Estimates for ideal, clean interfaces

| crystal | theory | work per unit area to separate the interface into two free surfaces [J m⁻²] |
|---|---|---|
| Pt (111)/FePt (100) interface | ML-predicted r2SCAN+rVV10 | 4.5 |
| Os (0001)/HfIr3 (110) interface | ML-predicted r2SCAN+rVV10 | 5.3 |
| TaMoN (001)/Fe3Al (100) interface | ML-predicted r2SCAN+rVV10 | 2.6 |
| Au (100)/NiSi2 (111) interface | ML-predicted r2SCAN+rVV10 | 2.5 |